Surrogate-model predictions

## Cr3Si(100) covered by Tm(0001)
surrogate r2SCAN+rVV10 results
W_sep: 3.7 J m⁻²

## TlErS2(0001) covered by Sb2TeSe2(0001)
surrogate r2SCAN+rVV10 results
W_sep: 0.2 J m⁻²

## Pa-3 CuS2(110) on F-43m InP(100)
surrogate r2SCAN+rVV10 results
remark: this method failed a lab check: work of separation
W_sep: 1.3 J m⁻²

## ε-GaSe(0001) covered by TlAgTe(001)
surrogate r2SCAN+rVV10 results
W_sep: 0.2 J m⁻²

## Y2BiO2(103) covered by TiSb2(101)
surrogate r2SCAN+rVV10 results
W_sep: 1 J m⁻²

## Rh2O3(001) covered by CuCl(110)
surrogate r2SCAN+rVV10 results
W_sep: 1.1 J m⁻²

## hexagonal BN(0001) covered by YPd3(100)
surrogate r2SCAN+rVV10 results
remark: this method failed a lab check: work of separation
W_sep: 0.7 J m⁻²

## I4/mmm Pt2Si(101) on Fm-3m Rb2O(111)
surrogate r2SCAN+rVV10 results
remark: this method failed a lab check: work of separation
W_sep: 0.7 J m⁻²

## AgCl(100) covered by Ca3Ti2O7(100)
surrogate r2SCAN+rVV10 results
W_sep: 1.1 J m⁻²

## NbRh3(100) covered by Y2BiO2(001)
surrogate r2SCAN+rVV10 results
W_sep: 3.5 J m⁻²

## Al(111)–LaAlO3(10−14) interface
surrogate r2SCAN+rVV10 results
remark: this method failed a lab check: a work of adhesion's change between two substrates
W_sep: 1.2 J m⁻²

## C2/m Ni3Sn4(20-1) on P-3m1 La2O3(0001)
surrogate r2SCAN+rVV10 results
remark: this method failed a lab check: work of separation
W_sep: 0.9 J m⁻²